Surrogate-model predictions

crystal; symmetry; case; theory; remark; result
m-ZrO2; -; Se-H pair (Se_O–H_i); ML-HSE06; shallow levels aren't counted; transition level above valence band (+5/+3) 0.72 eV
diamond cubic Si; #227; Te-Fe pair (Te_Si–Fe_i); ML-HSE06; shallow levels aren't counted; transition level above valence band (+2/+1) 0.56 eV
wurtzite GaN; P63mc; O on N's site next to interstitial Li; estimated HSE06; shallow levels aren't counted; transition level above valence band (+2/0) 3.09 eV
theta-Al2O3; #12; Ni-H pair (Ni_Al–H_i); ML-HSE06; shallow levels aren't counted; transition level above valence band (0/-2) 4.98 eV
4H-SiC; P63mc; vanadium (V, which isn't a vacancy) on Si's site next to interstitial Cr; ML-HSE06; shallow levels aren't counted; transition level above valence band (+1/0) 1.69 eV
α-quartz SiO2; #154; Al-N pair (Al_Si–N_O); ML-estimated HSE06; shallow levels aren't counted; transition level above valence band (+1/0) 1.7 eV
beta-Ga2O3; -; Ge-C pair (Ge_Ga–C_i); estimated HSE06; shallow levels aren't counted; transition level above valence band (+2/+1) 2.81 eV
HfO2; #29; Sr-Cr pair (Sr_Hf–Cr_i); ML-predicted HSE06; shallow levels aren't counted; transition level above valence band (+1/0) 2.55 eV
diamond (C); -; In-N pair (In_C–N_C); surrogate HSE06; shallow levels aren't counted; transition level above valence band (0/-1) 4.72 eV
rhombohedral perovskite AlLaO3; -; As-vacancy pair (As_O–V_La); surrogate HSE06; shallow levels aren't counted; transition level above valence band (+6/+4) 0.12 eV
diamond-cubic Ge; #227; F-Ge pair (F_i–Ge_i); estimated HSE06; shallow levels aren't counted; transition level above valence band (+1/-1) 0.7 eV
alpha-quartz GeO2; #152; Ba-Si pair (Ba_Ge–Si_Ge); estimated HSE06; shallow levels aren't counted; transition level above valence band (+2/+1) 0.78 eV
cubic AlAs; -; Br on As's site next to Br on As's site; surrogate HSE06; shallow levels aren't counted; transition level above valence band (+4/+2) 0.64 eV
wurtzite AlN; #186; Br-Na pair (Br_N–Na_i); ML-HSE06; shallow levels aren't counted; transition level above valence band (+1/-1) 5.31 eV
periclase (MgO); -; C-Ga pair (C_Mg–Ga_O); ML-estimated HSE06; shallow levels aren't counted; transition level above valence band (+5/+3) 1.79 eV
2H-WS2; P63/mmc; W on S's site next to interstitial W; ML-HSE06; shallow levels aren't counted; transition level above valence band (0/-1) 1.35 eV
β-Si3N4; P63/m; Hf on Si's site next to Sn on Si's site; ML-HSE06; shallow levels aren't counted; transition level above valence band (0/-2) 3.99 eV
ZrHfO4; #7; In-Ta pair (In_Zr–Ta_Hf), an ordered alloy; ML-HSE06; shallow levels aren't counted; transition level above valence band (-1/-2) 5.21 eV
c-In2O3; -; Ga-Zn pair (Ga_O–Zn_In); surrogate HSE06; shallow levels aren't counted; transition level above valence band (+4/+2) 1.69 eV
zircon (ZrSiO4); -; La-W pair (La_Zr–W_Si); ML-estimated HSE06; shallow levels aren't counted; transition level above valence band (+1/0) 3.73 eV
2H-MoS2; #194; As-Li pair (As_Mo–Li_Mo); surrogate HSE06; shallow levels aren't counted; transition level above valence band (0/-1) 0.36 eV
hexagonal La2O3; P-3m1; As on O's site next to interstitial N; surrogate HSE06; shallow levels aren't counted; transition level above valence band (0/-2) 3.19 eV
cubic Y2O3; -; Cl-F pair (Cl_O–F_O); ML-estimated HSE06; shallow levels aren't counted; transition level above valence band (0/-1) 5.3 eV
CaF2; Fm-3m; vacancy of F next to interstitial K; estimated HSE06; shallow levels aren't counted; transition level above valence band (+1/0) 7.55 eV
HfSiO4; #141; N-Fe pair (N_O–Fe_i); ML-HSE06; shallow levels aren't counted; transition level above valence band (+1/0) 3.86 eV
BN; F-43m; Sr on B's site next to interstitial Na; ML-estimated HSE06; shallow levels aren't counted; transition level above valence band (+1/0) 1.08 eV
wurtzite ZnO; -; Na-Co pair (Na_Zn–Co_i); surrogate HSE06; shallow levels aren't counted; transition level above valence band (+1/0) 1.85 eV
rutile TiO2; P42/mnm; As on O's site next to a vacancy of O; ML-predicted HSE06; shallow levels aren't counted; transition level above valence band (+7/+5) 1.7 eV
tetragonal TiSrO3; #140; Nb-Se pair (Nb_Ti–Se_O); ML-predicted HSE06; shallow levels aren't counted; transition level above valence band (+7/+5) 0.61 eV
InGaZnO4; P2/m; Li on Ga's site next to interstitial H, an ordered alloy; ML-HSE06; shallow levels aren't counted; transition level above valence band (+1/0) 0.42 eV
zinc-blende InP; -; N-Sn pair (N_P–Sn_In); ML-predicted HSE06; shallow levels aren't counted; transition level above valence band (0/-1) 1.33 eV
zinc-blende GaP; F-43m; Si on P's site next to W on Ga's site; ML-predicted HSE06; shallow levels aren't counted; transition level above valence band (+1/0) 1 eV